At the ML-r²SCAN+U level, monoclinic ZnWSn(PO$_{4}$)$_{3}$ [Cm, monoclinic] shows a hole eff. mass (c direction) of 8.8 m₀.